Neural-network predictions for materials that may not exist.

## ScCuBaS3 in Cmcm, Ba-site K (KBa)
ML-HSE06 results
remark: further charges may be stable
transition level above valence band (0/-1): 0.02 eV